Values estimated by a neural network

[ML-HSE06+SOC] Zn0.0625Cd0.9375Te/Hg0.375Cd0.3125Mg0.3125Te on CdTe(110) (remark: this method failed a lab check): electron barrier from the first layer into the second = -0.23 eV
[ML-r2SCAN meta-GGA] Ba-Pd-Pt compound Ba8Pd4Pt [R-3m], (01-18)-oriented surface: work function = 2.30 eV
[ML-r2SCAN meta-GGA] barium strontium copper arsenide BaSrCu4As4 [R-3m] (remark: without LO-TO splitting): top optical phonon = 222 cm-1
[ML-HSE06+SOC] Hg0.5625Cd0.4375S0.125Se0.875/AlAs0.9375P0.0625 on InP(001) (remark: this method failed a lab check): electron barrier from the first layer into the second = 1.23 eV
[ML-PBE0] Na2Sn2SBr2F3 [P2_1/m]: electronic permittivity = 3.58
[ML-r2SCAN+rVV10] Cu (111) bonded to La2SiO5 (100) (remark: this method failed a lab check): work of separation = 0.91 J/m²
[an ML model of the study of a defect (r2SCAN, against HSE06's band edges)] Sr2P7I [P213], interstitial Mg (remark: further charges may be stable): defect's formation energy in mid-gap, under the growth that favours it = 1.94 eV
[an ML model of a learned potential] glassy Sb13Si9Se78: density = 4.26 g/cm³
[ML-r2SCAN meta-GGA] Mn-Ag-Al compound Mn2Ag6Al [Fmmm]: energy of formation = -0.03 eV/atom
[ML-r2SCAN meta-GGA] gallium fluoride Ga2F3 [C2/m]: static permittivity = 21.1
[ML-r2SCAN meta-GGA] CaSi on top of 3C-SiC (110): interface energy = 1.97 J/m²
[ML-r2SCAN meta-GGA] Pr-Cr-Ga compound PrCr2Ga2 [I4/mmm] (remark: without LO-TO splitting): top optical phonon = 238 cm-1
[ML-r2SCAN+rVV10 with HSE06 band edges] RuAl(110) on Y2Si2O7(111) (thortveitite structure): electron barrier = 2.41 eV
[ML-r2SCAN meta-GGA] glassy 25In2O3-31.2GeO2-25ZnO-18.7SiO2 (mol%) (remark: a learned potential made the glass): static dielectric constant = 11.4
[ML-r2SCAN+U] BaMn(CO3)2 [R-3] (remark: without LO-TO splitting): top optical phonon = 1409 cm-1
[ML-r2SCAN+rVV10] lutetium technetium oxide LuTcO5 [P-1]: shear modulus = 25.0 GPa
[ML-r2SCAN+rVV10] Na2OsCl4F2 [C2/m]: hole mass = 3.5 m_e
[ML-r2SCAN meta-GGA] calcium neodymium aluminum oxide CaNdAlO4 [I4mm]: mean lattice thermal conductivity with one isotope of each element at 300 K by the Boltzmann equation in r2SCAN = 7.2 W/(m K)
[ML-r2SCAN meta-GGA] iron chromium oxide FeCrO3 [R-3], neutral oxygen vacancy, oxygen-rich environment: defect formation energy = 4.72 eV
[ML-r2SCAN+rVV10] Rb2Na4Hf3Cu2Ag4Te12 [P-4]: predicted band gap = 1.68 eV
[ML-r2SCAN+rVV10 with HSE06 band edges] trigonal La2O3 (0001)/LaCuOS (101) junction: valence offset (film less substrate) = -2.07 eV
[ML-r2SCAN meta-GGA] Sc4TeS4 [P-1]: shear modulus = 45.5 GPa
[ML-r2SCAN+rVV10] SrGa2Se2S2 [Cccm] (remark: without LO-TO splitting): top optical phonon = 375 cm-1
[ML-r2SCAN meta-GGA] glassy Si0.44Hf0.33B0.23O1.565N0.213 (remark: a learned potential made the glass): static dielectric constant = 7.9